Estimated by a model fitted to DFT

Crystal  Symmetry  Case  Method  Remark  Result
4H-SiC  -  P on C's site next to interstitial Ni  ML-estimated HSE06  shallow levels aren't counted  +2/+1 level below the conduction band minimum 2.61 eV
zinc-blende GaAs  F-43m  I occupying one As site next to interstitial N  estimated HSE06  -  Fermi-level-dependent binding energy at mid-gap 1 eV
bixbyite In2O3  Ia-3  S on O's site next to a vacancy of O  ML-predicted HSE06  shallow levels aren't counted  ε(+4/+2) referenced to the valence band edge 0.95 eV
ZnS  F-43m  interstitially diffusing Sb, q = +2, zinc-blende  ML-estimated r2SCAN  -  migration enthalpy 0.98 eV
tetragonal SrTiO3  -  Cd on Ti's site next to Ge on Ti's site  ML-estimated HSE06  -  energy gain upon Cd_Ti(0) + Ge_Ti(0) + h⁺ → Cd_Ti–Ge_Ti(+1) 0.26 eV
diamond  -  B replacing a C atom paired with a Fe atom at an interstitial site  surrogate HSE06  -  binding energy for E_F pinned at mid-gap 1.45 eV
Hf0.5Zr0.5O2 in hafnia's polar orthorhombic form, with Hf and Zr in alternate (001) planes  -  V_O-K_i pair  ML-predicted HSE06  -  neutral-state association energy 1.21 eV
polar orthorhombic HfO2  -  one Cr atom in an interstitial position directly beside Zr substituting for Hf  estimated HSE06  -  reaction energy gain for Zr_Hf(0) + Cr_i(+3) → Zr_Hf–Cr_i(+3) 0.05 eV
β-Si3N4  -  Zr atom occupying a Si site beside an In atom occupying a Si site  estimated HSE06  shallow levels aren't counted  ε(-2/-3) referenced to the valence band edge 5.43 eV
monoclinic ZrO2  -  P on Zr's site next to Zn on Zr's site  ML-estimated HSE06  -  neutral-state association energy 4.07 eV
sapphire (Al2O3)  -  substitutional arsenic on the aluminum sublattice next to an Y_Al substitution  ML-predicted HSE06  -  binding energy (positive if they attract) (As_Al(-2) + Y_Al(0) → As_Al–Y_Al(-2)) 0.47 eV
CdTe  F-43m  Br migration by the interstitial mechanism, zinc-blende, charge +1  ML-predicted r2SCAN  -  kinetic barrier to long-range diffusion 0.61 eV
cuprite Cu2O  -  complex of the Cr interstitial and Ge substituting for Cu at nearest-neighbour separation  ML-predicted HSE06  -  binding energy (positive if they attract) (Ge_Cu(0) + Cr_i(+1) → Ge_Cu–Cr_i(+1)) 0.96 eV
CuAu-I ordered InGaAs2  -  Sn atom occupying an In site beside As in place of one In atom, an ordered alloy  surrogate HSE06  -  equilibrium binding energy at the conduction band's bottom 0.08 eV
diamond cubic Si  Fd-3m  complex of a chlorine atom occupying a silicon site and a potassium atom at an interstitial site  estimated HSE06  shallow levels aren't counted  transition level above valence band (+2/+1) 0.49 eV
β-Ga2O3  -  missing O atom beside I on the O site  estimated HSE06  -  fixed-charge binding energy for I_O(+3) + v_O(+2) → I_O–v_O(+5) -0.74 eV